Q: What does ML-r2SCAN+rVV10 give for non-crystalline BZrON (20.9 at.% B, 18.5 at.% Zr, 44.8 at.% O and 15.7 at.% N) (remark: a learned potential made the glass)?
A: The formation energy is -2.6 eV/atom.

Task: estimate the ML-r2SCAN+rVV10 result for non-crystalline ZrON (34.7 at.% Zr, 56.8 at.% O and 8.5 at.% N) (remark: a learned potential made the glass).
Answer: formation energy -3.4 eV/atom